Properties predicted by machine learning for possibly hypothetical materials:

crystal & functional & remark & barrier height for holes going from the film to the substrate [eV] \\
\hline
I41/amd TaBO4(110) on Fm-3m Ar(111) & ML-r2SCAN+rVV10 with HSE06 band edges & - & 1.46 \\
I-42d ZnSnAs2 (100) with a Pnnm In4Se3 (010) overlayer & ML-r2SCAN+rVV10 with HSE06 band edges & - & 0.07 \\
P6_3/mmc WS2 (0001) with an I-4 BAsO4 (100) overlayer & ML-r2SCAN+rVV10 with HSE06 band edges & - & -5.74 \\
P-43m Cu3NbSe4 (100) with an I-42d MgGeP2 (001) overlayer & ML-r2SCAN+rVV10 with HSE06 band edges & - & 0.41 \\
Fd-3m Si (100) with a R-3m NaRhO2 (10-14) overlayer, lattice match 3 & ML-r2SCAN+rVV10 with HSE06 band edges & - & -1.00 \\
Fm-3m CaO (100) with a C2/c PrNbO4 (010) overlayer & ML-r2SCAN+rVV10 with HSE06 band edges & 4f levels left out & -1.40 \\
F-43m NbRuSb(110) on Pnma CuSbS2(001), fit 2 & ML-r2SCAN+rVV10 with HSE06 band edges & - & 0.48 \\
Cmcm BaZnOS(010) on Pm-3m Ca3SnO(100) & ML-r2SCAN+rVV10 with HSE06 band edges & - & -3.75 \\
P-3m1 La2O3 (0001) with a P4_2/mnm MgF2 (101) overlayer & ML-r2SCAN+rVV10 with HSE06 band edges & - & -3.32 \\
Pmc2_1 InGaN2 (100) [wurtzite (11-20)] with a P-3m1 CaMg2As2 (0001) overlayer & ML-r2SCAN+rVV10 with HSE06 band edges & - & 0.59 \\
R-3c Cr2O3(0001) on P-3m1 La2O3(0001) & ML-r2SCAN+rVV10 with HSE06 band edges & - & 0.36 \\
Pnna GeAsSe (001) with a Pbcn AlTaO4 (010) overlayer & ML-r2SCAN+rVV10 with HSE06 band edges & - & -1.05 \\
P2_1/m ZrSe3 (001) with a Fm-3m RbCl (110) overlayer & ML-r2SCAN+rVV10 with HSE06 band edges & - & -1.38 \\
P63mc AlN(0001)A on P-3m1 MgI2(0001), fit 2 & ML-r2SCAN+rVV10 with HSE06 band edges & - & -0.06 \\
Pna21 ZnCl2(010) on Cmcm InI(001), fit 2 & ML-r2SCAN+rVV10 with HSE06 band edges & - & -2.98 \\
R3m InSe (0001) with an I4/mmm Sr4P2O (101) overlayer & ML-r2SCAN+rVV10 with HSE06 band edges & - & 0.80 \\
F-43m ZnS(100) on C2/c ZnGeO3(110) & ML-r2SCAN+rVV10 with HSE06 band edges & - & 1.98 \\
Fm-3m AgBr (100) with a P-3m1 Mg3Sb2 (0001) overlayer & ML-r2SCAN+rVV10 with HSE06 band edges & - & 1.41 \\
Cmcm SnSe(010) on P63/mmc GaSe(0001) & ML-r2SCAN+rVV10 with HSE06 band edges & - & 1.13 \\
Fm-3m CaTe (100) with a P-3m1 Nd2O2Se (0001) overlayer & ML-r2SCAN+rVV10 with HSE06 band edges & 4f levels left out & -0.82 \\
P4mm BaTiO3 (100) with a R-3m RbLuO2 (10-14) overlayer & ML-r2SCAN+rVV10 with HSE06 band edges & - & -0.15 \\
Cmc21 ZrGeTe4(010) on P42/mnm TiO2(110) & ML-r2SCAN+rVV10 with HSE06 band edges & - & 2.88 \\
R-3m NaInS2 (10-14) with an I-42d SiO2 (001) overlayer & ML-r2SCAN+rVV10 with HSE06 band edges & - & -2.67 \\
Pna21 ZnSiN2(010) on Fdd2 PdF4(100) & ML-r2SCAN+rVV10 with HSE06 band edges & - & 0.62 \\